Predictions of a model fitted to DFT (not calculations):

ML-r2SCAN+rVV10 with HSE06 band edges run on Rh(111)/Ta₂O₅(110) contact (remark: this method failed a lab check) finished: electron barrier = 1.9 eV